Predictions of a model fitted to DFT for materials that may not exist (not simulated directly).

Crystal & Space group & System & Theory & Remark & Result \\
\hline
(103) RuMnSr3O7 surface & I4mm & - & ML-r²SCAN+U & - & work function 4.3 eV \\
GaPtCe & Pnma & - & ML-r²SCAN & - & ħω_p 2.3 eV \\
InRb3N2 & C222 & - & ML-r²SCAN+rVV10 & - & electron effective mass m* 0.26 m_e \\
ZnF2 & P42/mnm & interstitial H, in the growth that favours it most & ML-r²SCAN with HSE06 band edges & further charges may be stable & ΔHf (EF = E_VBM + Eg/2) 0.6 eV \\
(001) CuFe2Ge2 surface & Pmma & - & ML-r²SCAN & - & γ_surf 1.5 J/m2 \\
AlMg2Y3Si2O12 garnet & I41/acd & - & ML-HSE & - & predicted band gap 6.1 eV \\
non-crystalline aluminum germanium silicon oxide (Ge/(Al+Ge+Si) = 0.31, Si/(Al+Ge+Si) = 0.26) & - & - & ML-r²SCAN & a learned potential made the glass & static k value 6.4 \\
MnTeO4 & P21/c & - & ML-r²SCAN+U & - & predicted band gap 0.5 eV \\
C7H6O3S & P21/c & - & ML-r²SCAN and r²SCAN+rVV10 & - & clamped-ion dielectric permittivity ε(∞) 3.1 \\
V2NiRh & P4/mmm & - & ML-r²SCAN & - & predicted band gap 0.0 eV \\
ZrLi2Rb2O4 & C2/m & - & ML-r²SCAN & - & hole eff. mass 4 m_e \\
monoclinic Ta2O5(100) on hexagonal LaBr3(10-10) & - & - & ML-r²SCAN+rVV10 & this method failed a lab check & ideal work of separation 0.3 J/m2 \\